crystal, space group, case, theory, median speed of heat-carrying phonons [km s⁻¹]
PbMnOCl2, P2_1/c, temp. 300 K, ML-DFT (r2SCAN), 1.52